Estimated by a model fitted to DFT

Compound; Case; Functional; Association energy (n-type limit, EF = Ec, energy released on pairing) [eV]
4H-SiC; complex formed by a F substitutional on Si and a N substitutional on C; ML-predicted DFT-HSE06; 3.4